None of the values below was calculated or measured; each is a machine-learned estimate of what the named method would yield. Some random noise has been added.

The table lists the ML-HSE06 neutral-pair binding energy (positive when the pair is more stable than its separate neutral parts) for a pair of adjacent defects in bulk 2H-WSe2 comprising the Bi_W substitutional defect and interstitial Cu as 1.7 eV.
The ML-HSE06 number for the pairwise binding energy of zinc-blende ZnTe containing one vanadium atom in an interstitial position and interstitial vanadium as nearest neighbours (remark: all defects neutral) is about 2.60 eV.
Property: work of separation (relaxed, with the impurity staying on whichever surface gives the lower energy); system: Sb(0001) on tugarinovite-type MoO2(010) with 2.8 F atoms per square nanometre where the two meet (remark: not checked against measurements); ML-r2SCAN value: 0.1 J/m2.
Within the ML-r2SCAN approximation, the film-substrate work of separation (including relaxation, with the impurity remaining on the surface where it is more stable) for the Pt(001)/In2O3(0001) (corundum structure) interface after the addition of an amount of F equivalent to 0.45 ML (remark: not checked against measurements) takes the value 0.7 J/m².
Modelling Sn substituting for Ge at the interface of Ni3Si on Ge(001) (remark: an idealized interface) with ML-r2SCAN, one finds that the segregation energy (minimum dopant energy over interface sites minus its energy within the semiconductor) is -0.56 eV.
Estimated pair binding energy (neutral charge states, negative if unbound) for an extra Pt atom between lattice sites and Mg substituting for Ge on neighbouring sites in SiGe (F-43m) (ML-HSE06): about 3.7 eV.
The ML-HSE06 functional places the defect-pair binding energy (all species neutral, positive for attraction) for the nearest-neighbour pair of an interstitial Pt atom and interstitial Pt in rutile TiO2 at 0.3 eV.
Property: binding energy (separated minus paired, all defects neutral); system: a defect pair in SiGe, ordered as zinc blende (the real alloy is random) with Zr substituting for Si next to Y at a site normally held by Si; ML-HSE06 value: about 1.65 eV.
We consider the Fe(110)/rock salt-type CaO(001) stack with 0.55 ML of H between the layers (remark: not checked against measurements), for which the ML-r2SCAN relaxed interfacial work of separation is 0.53 J/m².
Within the ML-r2SCAN approximation, the best-site segregation energy for the Zn-on-Si substitution at the Si(110) face beneath a layer of Ni3Ge (remark: an idealized interface) takes the value about -1.60 eV.
ML-HSE06 predicts the binding energy (energy released when two neutral defects form a neutral pair) for a substitutional vanadium atom immediately neighbouring Sr occupying one Si site in Si (Fd-3m) to be 3.3 eV.
Modelling one Ge atom in place of a host Si atom directly beside substitutional As on the Si site in α-quartz SiO2 with ML-HSE06, one finds that the pair binding strength (energy by which the neutral pair lies below its separate neutral constituents) is about 1.01 eV.
The ML-r2SCAN result for the best-site segregation energy (interface minus semiconductor interior) of B substituting for Si at the Si(001) face beneath a layer of PtGe (remark: an idealized interface) is -0.77 eV.
With exchange and correlation described by ML-HSE06, the complex binding energy (sum of the two neutral formation energies minus that of the neutral pair) for substitutional Sn on the Ge site with H substituting for Si as its nearest neighbour in SiGe is about 0.74 eV.
Question: For the Sr_Ge substitutional defect and Zr occupying one Si site side by side in SiGe, what is the defect binding energy (pair and separate parts all uncharged, positive means bound) in ML-HSE06? Answer: 2.69 eV.
If ML-HSE06 is used for substitutional Cd on the Si site and Ba at a site normally held by Si side by side in SiGe (remark: all defects neutral), the resulting defect-defect binding energy is 1.06 eV.
We report the ML-r2SCAN+rVV10 relaxed adhesion energy (work per area to split the interface, minimized over which surface keeps the impurity) for an overlayer of RuAl(110) on MoC(10-10) (tungsten carbide structure) with B at an areal density of 4.1 nm^-2 at the buried interface (remark: this method has passed no lab check, and failed one on pairs that react) as 4.10 J/m².
We consider Ga occupying one Si site and Cu at an interstitial site side by side in SiGe (F-43m), for which the ML-HSE06 binding energy (energy released when two neutral defects form a neutral pair) is 1.7 eV.
